According to ML-r2SCAN+rVV10, amorphous In72Hf19Al9 oxide (remark: a learned potential made the glass) has a ΔE_form of -2.32 eV per atom.
At the ML-r2SCAN+rVV10 level, the (11-20) face of Al3GeS2 (P3m1) shows a surface energy σ of 0.73 J/m².
According to ML-DFT (r2SCAN), a neutral Vac(Gd) center in RuGd3O6 (P21/c) (Gd-rich limit) has a defect formation enthalpy ΔHf of 7.30 eV.
According to ML-r2SCAN+rVV10, Al4TeS3 (R3m) (remark: without LO-TO splitting) has a highest-frequency Γ mode without LO–TO splitting of 503 cm⁻¹.
At the ML-DFT (r2SCAN) level, Ga8MgCa7O8 (Immm) shows a bulk modulus of 83 GPa.
According to ML-DFT (r2SCAN), Cr2YCsO8 (I-4m2) (remark: without LO-TO splitting) has a highest-frequency Γ mode without LO–TO splitting of 988 cm⁻¹.
According to ML-r2SCAN+U and HSE06, Nb2U3Y8Ca4O30 (Immm) has an εs of 19.9.
According to ML-r2SCAN+rVV10, R-3c InF3(01-12) on C2/m As2Te3(001) (remark: this method failed a lab check) has a work of interfacial separation of 0.24 J/m².
According to ML-HSE06 + spin-orbit coupling, InAs0.3125P0.6875/In0.25Al0.75As on AlSb(110) (remark: this method failed a lab check) has a valence-band edge of the first layer above that of the second layer of -0.03 eV.
At the ML-DFT (r2SCAN) level, crystalline MoTiC2 on top of amorphous Al2O3 (remark: a learned potential made the glass) shows an unrelaxed work of separation of 0.94 J/m².
According to ML-DFT (r2SCAN), a neutral Vac(C) center in TiHf3C3 (Cm) (C-rich limit) has a defect formation enthalpy ΔHf of 2.61 eV.
At the ML-DFT (r2SCAN) level, the (301) surface of Sc12Ni6Cu (Im-3) shows a work function φ of 3.40 eV.